BaPdAuMg2 in P21/m / ML-r²SCAN+rVV10 / Drude plasma energy ħΩ_p 3.85 eV
amorphous Fe63Mo10W6B21 (at.%) / ML-DFT (r2SCAN) (remark: a learned potential made the glass; the modulus is about 15% above a fully relaxed glass's) / Young's modulus of elasticity 183 GPa
Sc6Pt2S(100) surface in P21/c / ML-RPBE / *CO adsorption energy ΔE from RPBE -2.52 eV
BeSiAg2MoS2O4 in C2/m, point defect Be_Si, under the most favorable growth conditions for the defect / ML-r²SCAN+rVV10 with HSE06 band edges (remark: further charges may be stable) / formation energy ΔE_f with the Fermi level at the center of the bandgap 1.68 eV
Tb4Ga7SiNi4 in P4/nmm / ML-DFT (r2SCAN) / electron-phonon resistivity at 300 K 41.7 μΩ-cm
NiTe2/single-layer PtTe2 junction / ML-r²SCAN+rVV10 / unrelaxed work of adhesion 0.40 J m⁻²
SrPF5(101) surface in Pbcm / ML-r²SCAN+rVV10 / surface energy σ 0.31 J m⁻²
YCrPaO6(11-20) surface in R3m / ML-DFT (r2SCAN) / ionization potential 5.50 eV
Cs2Cu6N5 in I4/mmm / ML-DFT (r2SCAN) / shear elastic modulus 21.4 GPa
amorphous Ge16Sb12As4Se52Te16 / an ML model of a learned potential / density (d) 4.64 g/cc
orthorhombic Cu2SnTe3(010)/cubic Mo3Si(110) interface / ML-r²SCAN+rVV10 (remark: this method failed a lab check) / W_sep 2.93 J m⁻²
rhombohedral Ba3As2O8(01-12)/CoF3(01-12) (R-3c) junction, coincidence cell 3 / ML-r²SCAN+rVV10 with HSE06 band edges / valence band discontinuity ΔE_v (positive if higher in Ba3As2O8) 2.37 eV